These calculated values have been blurred a little, so none is exact.

Entry for the carbon-lanthanum pair (C_O–La_Hf) in monoclinic hafnium dioxide (P2₁/c): approximate DFT (r2SCAN) lowest energy found at a separation of 4.02 Å relative to the nearest-neighbor pair (charge state -3) = about -0.39 eV.
Within the approximate DFT (r2SCAN) approximation, the lowest energy found at a separation of 4.2 Å relative to the nearest-neighbor pair (charge state +2) for the fluorine-hafnium pair (F_O–Hf_Al) in theta-aluminium oxide (C2/m) takes the value -0.45 eV.
Note on the nitrogen-nitrogen pair (N_O–N_O) in bixbyite scandium(III) oxide: lowest energy found at a separation of 4.34 Å relative to the nearest-neighbor pair (charge state -2) with approximate DFT (r2SCAN) is about 0.01 eV.
Checked the approximate DFT (r2SCAN) lowest energy found at a separation of 4.71 Å relative to the nearest-neighbor pair (charge state +1) for C on Ge's site next to P on Ge's site in diamond-cubic Ge (Fd-3m) and got -0.50 eV.
Question: For Al on Si's site next to C on Si's site in diamond cubic Si (Fd-3m), what is the lowest energy found at a separation of 5.45 Å relative to the nearest-neighbor pair (charge state -1) in approximate DFT (r2SCAN)? Answer: about 0.9 eV.
The approximate DFT (r2SCAN) result for the lowest energy found at a separation of 4.54 Å relative to the nearest-neighbor pair (charge state -1) of C on O's site next to F on O's site in bixbyite In2O3 (Ia-3) is about 0.69 eV.
This section concerns Sn on Zn's site next to a vacancy of O in wurtzite ZnO (P63mc) (remark: Sn_Zn–v_O(+4) may not be converged), whose lowest energy found at a separation of 4.57 Å relative to the nearest-neighbor pair (charge state +4) in approximate DFT (r2SCAN) is -0.81 eV.
As for the gallium-vacancy pair (Ga_In–V_O) in bixbyite indium sesquioxide, the lowest energy found at a separation of 4.03 Å relative to the nearest-neighbor pair (charge state +2) with approximate DFT (r2SCAN) comes out at about 0.6 eV.
Checked the approximate DFT (r2SCAN) lowest energy found at a separation of 4.65 Å relative to the nearest-neighbor pair (charge state -2) for the boron-lanthanum pair (B_Si–La_Hf) in tetragonal HfSiO₄ (hafnium orthosilicate) (I4₁/amd) and got about 0.3 eV.
We consider the sulfur-silicon pair (S_O–Si_Zn) in ZnO (zinc(II) oxide), for which the approximate DFT (r2SCAN) lowest energy found at a separation of 3.79 Å relative to the nearest-neighbor pair (charge state +2) is -0.7 eV.
The short answer is that the approximate DFT (r2SCAN) lowest energy found at a separation of 4.52 Å relative to the nearest-neighbor pair (charge state +2) for the oxygen-silicon pair (O_P–Si_Ga) in GaP (gallium(III) phosphide) is 0.1 eV.
With the approximate DFT (r2SCAN) functional, the lowest energy found at a separation of 3.85 Å relative to the nearest-neighbor pair (charge state 0) for the boron-nitrogen pair (B_Si–N_Si) in Si (silicon) works out to -0.07 eV.
For a system consisting of the carbon-fluorine pair (C_O–F_O) in bixbyite indium sesquioxide, the approximate DFT (r2SCAN) lowest energy found at a separation of 4.5 Å relative to the nearest-neighbor pair (charge state -1) is about 0.6 eV.
Evaluating the lowest energy found at a separation of 4.2 Å relative to the nearest-neighbor pair (charge state +3) for the zirconium-vacancy pair (Zr_Sc–V_O) in cubic scandium(III) oxide (Ia3̄) with approximate DFT (r2SCAN) gives -0.5 eV.
